Machine-learning estimates, not calculations

[ML-predicted HSE06 hybrid DFT] baddeleyite-type HfO₂, Liᵢ–Ta(Hf) complex: E_bind for Ta(Hf) (q = 0) + Liᵢ (q = +1) ⇌ (Ta(Hf)-Liᵢ) (q = +1) (energy cost of separating the pair) = 0.18 eV